SrPbF₆ [P1̄] / ML-r2SCAN shifted to the HSE06 gap / birefringence at a wavelength of 589 nm 0.050
Pnma Sr₂Ge(001) grown on P3₂21 SiO₂(011̄1) / ML-r2SCAN+rVV10 with HSE06 band edges / conduction band offset Ec(Sr₂Ge) − Ec(SiO₂) -1.61 eV
BaIn [Pmma] / ML-r2SCAN / ε2 at 1.25 eV excluding the intraband (Drude) term 21.6
Fe₅W₂ [R3̄m] / ML-r2SCAN / perceptual lightness L* 79.4
LaFeBi₂ [R3̄m] / ML-r2SCAN+rVV10 / reflectance at the dip 44.2 %
CaUNbO6 [P-31c] / ML-r2SCAN+U / predicted band gap in the presence of spin-orbit coupling 2.19 eV
IrPSe [P213], at 300 K / ML-r2SCAN / median velocity of the phonons responsible for heat conduction 3.06 km s⁻¹
SrZnMgF₆ [P3] / ML-r2SCAN / vibrational free energy at 200 K 33.4 meV atom⁻¹
Al(001)/TiO2-ended cubic perovskite-structured SrTiO₃(001) stack / ML-r2SCAN+rVV10 / film–substrate separation 1.84 Å
Si₀.₆₅₆₂₅Ge₀.₃₄₃₇₅–In₀.₆₂₅Al₀.₃₇₅As₀.₁₈₇₅P₀.₈₁₂₅ heterointerface grown on Si₀.₅Ge₀.₅(001) / ML-HSE06 + SOC / predicted energy gap of Si₀.₆₅₆₂₅Ge₀.₃₄₃₇₅ 0.97 eV
Rb3TlW2S8 [P-3m1] / ML-r2SCAN+rVV10 shifted to the HSE06 gap / c-axis refractive index at 589 nm 2.57
BaAgSeF [P4mm] / ML-r2SCAN / vibrational free energy at 200 K -11.6 meV atom⁻¹